Estimates from a network trained on simulations for known or invented materials:

Compound & Method & Remark & Conduction band lineup (second layer measured from the first layer) [eV] \\
\hline
interface of MgS$_{0.5}$Se$_{0.25}$Te$_{0.25}$ with CdS$_{0.75}$Se$_{0.25}$ on a (001) In$_{0.5625}$Ga$_{0.4375}$As substrate & ML-HSE06 with spin–orbit coupling & this method failed a lab check & -1.36 \\
interface of Si$_{0.59375}$Ge$_{0.40625}$ with Hg$_{0.3125}$Zn$_{0.6875}$S$_{0.9375}$Se$_{0.0625}$ on a (001) Si$_{0.125}$Ge$_{0.875}$ substrate & ML-HSE06 with spin–orbit coupling & this method failed a lab check & -0.14 \\
interface of InSb with In$_{0.8125}$Al$_{0.1875}$As on a (110) CdTe substrate & ML-HSE06 with spin–orbit coupling & this method failed a lab check & -0.77 \\
interface of MgSe with In$_{0.4375}$Al$_{0.5625}$As$_{0.8125}$P$_{0.1875}$ on a (001) ZnTe substrate & ML-HSE06 with spin–orbit coupling & this method failed a lab check & -0.42 \\
interface of In$_{0.3125}$Ga$_{0.6875}$As$_{0.3125}$Sb$_{0.6875}$ with AlAs$_{0.3125}$Sb$_{0.6875}$ on a (001) InAs substrate & ML-HSE06 with spin–orbit coupling & this method failed a lab check & 0.64 \\
interface of In$_{0.75}$Ga$_{0.25}$P with Al$_{0.25}$Ga$_{0.75}$As on a (001) In$_{0.3125}$Ga$_{0.6875}$P substrate & ML-HSE06 with spin–orbit coupling & this method failed a lab check & 0.28 \\
interface of In$_{0.0625}$Ga$_{0.9375}$As with AlAs$_{0.6875}$P$_{0.3125}$ on a (001) Zn$_{0.375}$Mg$_{0.625}$S substrate & ML-HSE06 with spin–orbit coupling & this method failed a lab check & -0.12 \\
In0.4375Ga0.5625As/CdS on GaAs(001) & ML-HSE06 with spin–orbit coupling & this method failed a lab check & -0.21 \\
interface of In$_{0.0625}$Al$_{0.9375}$P with In$_{0.375}$Al$_{0.0625}$Ga$_{0.5625}$P on a (001) In$_{0.5}$Al$_{0.5}$P substrate & ML-HSE06 with spin–orbit coupling & this method failed a lab check & 0.48 \\
interface of InSb with CdS on a (110) GaSb substrate & ML-HSE06 with spin–orbit coupling & this method failed a lab check & -0.51 \\
interface of Al$_{0.375}$Ga$_{0.625}$N with In$_{0.25}$Ga$_{0.75}$N on a (0001) GaN substrate & ML-HSE06 with spin–orbit coupling & this method failed a lab check & -1.10 \\
In0.5625Ga0.4375As0.125P0.875/MgS0.875Se0.125 on GaAs(001) & ML-HSE06 with spin–orbit coupling & this method failed a lab check & 0.55 \\
interface of Zn$_{0.75}$Mg$_{0.25}$Se with In$_{0.75}$Al$_{0.1875}$Ga$_{0.0625}$P on a (001) GaAs substrate & ML-HSE06 with spin–orbit coupling & this method failed a lab check & -0.04 \\
interface of Al$_{0.0625}$Ga$_{0.9375}$As with Al$_{0.5625}$Ga$_{0.4375}$As$_{0.5}$Sb$_{0.5}$ on a (001) Al$_{0.5}$Ga$_{0.5}$As substrate & ML-HSE06 with spin–orbit coupling & this method failed a lab check & 0.21 \\
interface of Hg$_{0.5}$Mg$_{0.5}$S with In$_{0.875}$Ga$_{0.125}$As$_{0.8125}$P$_{0.1875}$ on a (001) AlAs substrate & ML-HSE06 with spin–orbit coupling & this method failed a lab check & 0.04 \\
InP/In0.5Al0.5As on In0.1875Al0.8125P(001) & ML-HSE06 with spin–orbit coupling & this method failed a lab check & 0.19 \\
interface of InP$_{0.8125}$Sb$_{0.1875}$ with Hg$_{0.0625}$Mg$_{0.9375}$Se on a (001) GaSb substrate & ML-HSE06 with spin–orbit coupling & this method failed a lab check & 0.73 \\
GaAs/Hg0.5625Mg0.4375S on GaAs(001) & ML-HSE06 with spin–orbit coupling & this method failed a lab check & -0.73 \\
interface of In$_{0.125}$Al$_{0.1875}$Ga$_{0.6875}$P with AlAs on a (001) GaAs substrate & ML-HSE06 with spin–orbit coupling & this method failed a lab check & 0.01 \\
In0.25Ga0.75As0.3125Sb0.6875/CdS0.625Se0.375 on GaAs(001) & ML-HSE06 with spin–orbit coupling & this method failed a lab check & -0.56 \\
Si/GaP0.625Sb0.375 on Si0.6875Ge0.3125(001) & ML-HSE06 with spin–orbit coupling & this method failed a lab check & 0.61 \\
interface of In$_{0.4375}$Al$_{0.1875}$Ga$_{0.375}$As$_{0.5}$Sb$_{0.5}$ with In$_{0.25}$Al$_{0.75}$As$_{0.25}$Sb$_{0.75}$ on a (110) In$_{0.75}$Ga$_{0.25}$As substrate & ML-HSE06 with spin–orbit coupling & this method failed a lab check & 0.47 \\
interface of InAs$_{0.625}$Sb$_{0.375}$ with GaAs on a (001) GaAs substrate & ML-HSE06 with spin–orbit coupling & this method failed a lab check & 0.48 \\
interface of ZnS$_{0.25}$Se$_{0.75}$ with Si$_{0.875}$Sn$_{0.125}$ on a (001) GaAs substrate & ML-HSE06 with spin–orbit coupling & this method failed a lab check & -0.32 \\
interface of GaAs$_{0.0625}$Sb$_{0.9375}$ with In$_{0.75}$Al$_{0.25}$As$_{0.5}$P$_{0.5}$ on a (001) GaSb substrate & ML-HSE06 with spin–orbit coupling & this method failed a lab check & -0.27 \\
interface of ZnSe$_{0.9375}$Te$_{0.0625}$ with Zn$_{0.75}$Mg$_{0.25}$Se on a (110) In$_{0.25}$Ga$_{0.75}$As substrate & ML-HSE06 with spin–orbit coupling & this method failed a lab check & 0.11 \\
interface of In$_{0.1875}$Al$_{0.5}$Ga$_{0.3125}$P with In$_{0.25}$Ga$_{0.75}$As$_{0.75}$Sb$_{0.25}$ on a (001) Al$_{0.25}$Ga$_{0.75}$P substrate & ML-HSE06 with spin–orbit coupling & this method failed a lab check & -0.12 \\
interface of In$_{0.0625}$Ga$_{0.9375}$P$_{0.6875}$Sb$_{0.3125}$ with AlAs on a (001) GaAs substrate & ML-HSE06 with spin–orbit coupling & this method failed a lab check & -0.26 \\
Al0.625Ga0.375As0.25P0.75/GaAs0.4375Sb0.5625 on GaAs(001) & ML-HSE06 with spin–orbit coupling & this method failed a lab check & 0.25 \\
interface of In$_{0.8125}$Al$_{0.1875}$As with InP on a (001) AlAs$_{0.375}$Sb$_{0.625}$ substrate & ML-HSE06 with spin–orbit coupling & this method failed a lab check & 0.22 \\
interface of In$_{0.5}$Al$_{0.125}$Ga$_{0.375}$As with Al$_{0.75}$Ga$_{0.25}$As$_{0.4375}$Sb$_{0.5625}$ on a (001) GaAs substrate & ML-HSE06 with spin–orbit coupling & this method failed a lab check & 0.41 \\
interface of In$_{0.75}$Al$_{0.25}$P with GaAs$_{0.1875}$Sb$_{0.8125}$ on a (001) InP substrate & ML-HSE06 with spin–orbit coupling & this method failed a lab check & 0.07 \\